Learned estimates of DFT results for known or invented materials.

When cubic NaF(100) on top of orthorhombic SrZrO<sub>3</sub>(010) is calculated with ML-r2SCAN+rVV10 with HSE06 band edges, the E<sub>v</sub>(NaF) - E<sub>v</sub>(SrZrO<sub>3</sub>) is -2.9 eV.

We ran ML-r2SCAN+rVV10 with HSE06 band edges on P3121 BiPO4(10-10) on P42/mnm MgF2(100) and found that its E<sub>v</sub>(BiPO<sub>4</sub>) - E<sub>v</sub>(MgF<sub>2</sub>) is 2.4 eV.

When monoclinic ZnWO<sub>4</sub>(010) on top of orthorhombic Gd<sub>3</sub>NbO<sub>7</sub>(010) is calculated with ML-r2SCAN+rVV10 with HSE06 band edges (remark: 4f levels left out), the E<sub>v</sub>(ZnWO<sub>4</sub>) - E<sub>v</sub>(Gd<sub>3</sub>NbO<sub>7</sub>) is -1.6 eV.

When C2/m Sb2AsS2(20-1) on R3m MoS2(0001) is calculated with ML-r2SCAN+rVV10 with HSE06 band edges, the E<sub>v</sub>(Sb<sub>2</sub>AsS<sub>2</sub>) - E<sub>v</sub>(MoS<sub>2</sub>) is 1.0 eV.

We ran ML-r2SCAN+rVV10 with HSE06 band edges on Pnma PrScO3(001) on Fm-3m ZrO2(110) (remark: 4f levels left out) and found that its E<sub>v</sub>(PrScO<sub>3</sub>) - E<sub>v</sub>(ZrO<sub>2</sub>) is -0.1 eV.

We ran ML-r2SCAN+rVV10 with HSE06 band edges on Fm-3m KF(100) on P-4m2 AlInAs2(112) [zincblende (110)] and found that its E<sub>v</sub>(KF) - E<sub>v</sub>(AlInAs<sub>2</sub>) is -4.1 eV.

We ran ML-r2SCAN+rVV10 with HSE06 band edges on HfO<sub>2</sub>(100) [Pca2<sub>1</sub>] on top of tetragonal GeO<sub>2</sub>(110), fit 2 and found that its E<sub>v</sub>(HfO<sub>2</sub>) - E<sub>v</sub>(GeO<sub>2</sub>) is -0.3 eV.

When cubic KCl(100) on top of Fe(110) [Fd-3m] is calculated with ML-r2SCAN+rVV10 with HSE06 band edges, the E<sub>v</sub>(KCl) - E<sub>v</sub>(Fe) is -3.1 eV.